RbV2MoO8 [P-1], (101) surface; ML-r2SCAN+U; ionization potential 5.83 eV